Estimated by a model fitted to DFT

With surrogate r2SCAN+rVV10, we obtain for tetragonal Ti5Si4(101) deposited on hexagonal NbSi2(10-10) an ideal work of separation (W_sep) of 3.51 J/m^2.

With surrogate r2SCAN+rVV10, we obtain for hexagonal WN(10-10) deposited on cubic Ge(100) (remark: this method failed a lab check: work of separation) an ideal work of separation (W_sep) of 1.53 J/m^2.

Calculations on orthorhombic HfSi(210) deposited on L12 Ni3Si(100) with surrogate r2SCAN+rVV10 yield an ideal work of separation (W_sep) of 4.4 J/m^2.

Calculations on P63/mmc PtSb(10-10) on Cmc21 ZrGeTe4(010) with surrogate r2SCAN+rVV10 (remark: this method failed a lab check: work of separation) yield an ideal work of separation (W_sep) of 0.51 J/m^2.